Values estimated by a neural network for known or invented materials (not simulated directly)

Crystal, Symmetry, Functional, Phonon contribution to the static permittivity
CsYS2, R-3m, ML-r2SCAN+rVV10 and HSE06, 6.8
C15H12O4, P2_1, ML-r2SCAN and r2SCAN+rVV10, 0.81